These calculated values have been blurred a little, so none is exact.

Going by approximate DFT-r2SCAN, the migration barrier in all three dimensions for Al migration by the interstitial mechanism in Y2O3 (Ia-3, bixbyite, charge +3) should be about 1.69 eV.
For the pairing energy (positive means attraction) for neutral defects for Ga on Hf's site next to W on Hf's site in HfZrO4 (Pc, an ordered alloy) (remark: a level of Ga_Hf–W_Hf may be missing), the approximate DFT-HSE06 value is about 3.0 eV.
Property: ε(2+/3+) − E_v; system: C on O's site next to interstitial F in monoclinic ZrO2 (P21/c) (remark: C_O–F_i(+3) can rearrange into a lower defect; C_O–F_i(+2) can rearrange into a lower defect; C_O–F_i can rearrange into a lower defect); approximate PBE0 value: 3.06 eV.
Note on the junction between In0.75Al0.25P and InP (substrate: InP(001)): hole barrier from In0.75Al0.25P into InP with approximate HSE06 with spin–orbit coupling is -0.10 eV.
The approximate r2SCAN+rVV10 work per unit area to separate the interface into two free surfaces for SrCaSn(100) on top of Sr3P2O8(0001) is 0.84 J/m2.
Checked the approximate r2SCAN+rVV10 with HSE06 band edges electron barrier from K2PdCl6 into AgTaF6 for AgTaF6(110)/K2PdCl6(110) and got 3.45 eV.
In this work, the hole barrier from GaAs0.8125P0.1875 into AlP for the junction between GaAs0.8125P0.1875 and AlP (substrate: GaAs(001)) at the approximate HSE06 with spin–orbit coupling level is about 0.78 eV.
For Fddd RuAl2(001) on Fm-3m Rb2O(111), the electron barrier from Rb2O into RuAl2 expected from approximate r2SCAN+rVV10 with HSE06 band edges is about -1.21 eV.
Going by approximate DFT-HSE06, the ΔE_seg (In0.5Al0.5As bulk → interface) for Bi in place of As or P at the interface of In0.5Al0.5As on InP(001) (1.43×10¹⁴ per cm²) should be -0.14 eV.
Approximate DFT-HSE06 puts the metastable E_c − ε(2-/1-) for F on O's site next to a vacancy of Hf in monoclinic HfO2 (P21/c) (remark: the host may rearrange around F_O–v_Hf(-1)) at about 3.60 eV.
The table lists the approximate DFT-r2SCAN change in ΔE_v and ΔE_c (Si0.5Ge0.5 − Si) for tin occupying Ge or Si lattice sites at the interface of Si0.5Ge0.5 on (111)-oriented silicon (1.95×10¹⁴ cm⁻²) (remark: the alloy is an ordered stand-in) as 0.01 eV.
The short answer is that the approximate DFT-r2SCAN metastable ε(1+/2+) − E_v for a N(O)-N(O) pair in anatase (titanium dioxide) (remark: a level of N_O–N_O may be missing) is about 2.81 eV.
If you need the metastable E_c − ε(5+/6+) for a C(O)-Mo(In) pair in bixbyite indium oxide (Ia-3, no. 206) (remark: C_O–Mo_In(+6) has rearranged away from the named sites; C_O–Mo_In(+6) may not be converged; the host may rearrange around C_O–Mo_In(+6); a level of C_O–Mo_In may be missing), approximate DFT-HSE06 gives about 0.9 eV.
The approximate HSE06 with spin–orbit coupling result for the hole barrier from InAs0.625P0.375 into InP of InAs0.625P0.375/InP on InP(110) is about 0.54 eV.
The value we adopt for the approximate DFT-HSE06 energy change on moving the impurity from bulk germanium to the interface of Sb substituting for Ge at the interface between GaAs and the Ge(110) substrate (1.46×10¹⁴ cm⁻²) is about 0.0 eV.
